Machine-learning estimates, not calculations

Crystal & Symmetry & System & Functional & Remark & Result \\
\hline
4H-SiC & P63mc & P on the C site paired with the Si vacancy & ML-predicted HSE06 & - & binding energy (positive if they attract) (between neutral defects) 4.29 eV \\
Al2O3 & - & Cr on interstitial sites [+1], corundum & estimated r2SCAN & - & activation energy for migration 3.22 eV \\
beta-Ga2O3 & - & As on Ga's site next to Ca on Ga's site & ML-HSE06 & shallow levels aren't counted & +2/+1 level, VBM-referenced 0.24 eV \\
h-BN & - & Mg at a site normally held by B with a single As atom replacing N as its nearest neighbour & ML-HSE06 & shallow levels aren't counted & transition level for +3/+2 relative to the VBM 0.74 eV \\
argutite (GeO2) & - & B on Ge's site next to Ca on Ge's site & surrogate HSE06 & - & energy gain upon B_Ge(0) + Ca_Ge(+1) → B_Ge–Ca_Ge(+1) 1.71 eV \\
monoclinic HfO2 & P21/c & interstitial Li next to interstitial O & ML-estimated HSE06 & - & neutral-state association energy 3.19 eV \\
zincite (ZnO) & - & silicon substituting for zinc beside a B_Zn substitution & ML-estimated HSE06 & - & binding energy at E_F = the valence band's top -0.72 eV \\
monoclinic ZrO2 & P21/c & substitutional As on the Zr sublattice paired with La at a Zr site & ML-estimated HSE06 & - & energy gain upon As_Zr(+1) + La_Zr(-1) → As_Zr–La_Zr(0) 0.73 eV \\
A-type La2O3 & - & complex of P on the O site and a Mn_i interstitial & ML-predicted HSE06 & - & binding energy with the Fermi level at the conduction band's bottom 0.39 eV \\
wurtzite GaN & P63mc & interstitial Cu next to interstitial F & ML-HSE06 & shallow levels aren't counted & CBM-referenced depth of ε(+1/0) 2.26 eV \\
hafnon, HfSiO4 & - & Be_Hf substitution paired with substitutional Ge on the Si sublattice & ML-HSE06 & - & binding energy (positive if they attract) (Be_Hf(-2) + Ge_Si(-2) → Be_Hf–Ge_Si(-4)) -0.72 eV \\
silicon & - & complex of silver substituting for silicon and cadmium at a silicon site & ML-HSE06 & - & charge-conserving binding energy for Ag_Si(0) + Cd_Si(0) → Ag_Si–Cd_Si(0) 1.68 eV \\
low quartz (SiO2) & - & Mg on the Si site paired with a vacancy on the Si site & estimated HSE06 & - & binding energy (positive if they attract) (Mg_Si(-2) + v_Si(-3) → Mg_Si–v_Si(-5)) -2.24 eV \\
Y3Al5O12 & Ia-3d & W migration by the interstitial mechanism, garnet, charge +2 & ML-estimated r2SCAN & - & activation energy for migration 1.36 eV \\
wurtzite AlN & - & substitutional O on the N site and substitutional Mn on the Al site side by side & ML-HSE06 & shallow levels aren't counted & ε(+2/+1) above the valence band maximum 0.51 eV \\
InGaZnO4 & P2/m & nearest-neighbor pair of rhenium replacing an indium atom and substitutional nitrogen on the oxygen sublattice, an ordered alloy & ML-predicted HSE06 & - & charge-neutral pair binding energy 1.56 eV \\
2H-MoS2 & - & one Mg atom in place of a host Mo atom in the first coordination shell of substitutional Ti on the Mo site & ML-estimated HSE06 & shallow levels aren't counted & (0/-1) level measured from the valence band maximum 0.03 eV \\
Hf0.5Zr0.5O2 in hafnia's polar orthorhombic form, with Hf and Zr in alternate (001) planes & - & complex of Ga on the Hf site and a H atom at an interstitial site & surrogate HSE06 & - & energy lowering upon pairing, Ga_Hf(-1) + H_i(+1) → Ga_Hf–H_i(0) 0.61 eV \\
bixbyite In2O3 & Ia-3 & complex of a single Li interstitial and Ba substituting for In at nearest-neighbour separation & ML-estimated HSE06 & - & complex binding energy, Ba_In(-1) + Li_i(+1) → Ba_In–Li_i(0) 0.54 eV \\
fluorite CaF2 & - & vacancy-assisted Y on Ca sites (with V_Ca) carrying total charge -1 & ML-predicted r2SCAN & - & migration barrier 2.64 eV \\